Machine-learning estimates for real and hypothetical materials (not simulated directly).

the P<sub>4</sub>SrTe<sub>2</sub>(100) surface (Pnma, #62) (from the bulk band edges) was studied in ML-DFT-HSE06, where its VBM depth below vacuum equals 5.0 eV. Vac<sub>O</sub> migration in cubic titanium(IV) pyrophosphate (Pa-3, #205) (ion charge: -2, path: the easiest) was studied in ML-r2SCAN on a learned potential's paths, where its migration barrier equals 0.8 eV.